Surrogate-model predictions

| Compound | Case | Method | Remark | Result |
|---|---|---|---|---|
| 4H-silicon carbide | complex of Li in an interstitial position and Ni in an interstitial position (Li_i–Ni_i) | ML-estimated DFT-HSE06 | shallow levels aren't counted | transition level ε(+/0) measured from the VBM 2.34 eV |
| monoclinic hafnium dioxide | complex of Y on the Hf site and Mn in an interstitial position (Y_Hf–Mn_i) | surrogate DFT-HSE06 | - | Eb (neutral defects, energy cost of separating the pair) 3.39 eV |